ML-r²SCAN+rVV10 with HSE06 band edges predicts that HfTe2/SnSe2 monolayer (remark: this method failed a lab check) has an n-SBH of 0.21 eV.
ML-r²SCAN+rVV10 with HSE06 band edges gives Rh(100)/PtTe2 monolayer (remark: this method failed a lab check) an n-SBH of 1.02 eV.